| Formula | Space group | Functional | λ_dip (reflectance) [nm] |
|---|---|---|---|
| hexagonal CaAg2Al3 | P6/mmm, No. 191 | ML-r2SCAN meta-GGA | 486 |